Learned estimates of DFT results for known or invented materials:

amorphous barium silicon oxynitride (Si/(Ba+Si) = 0.37, N/(N+O) = 0.24) by an ML model of a learned potential => density 4.52 g/cm3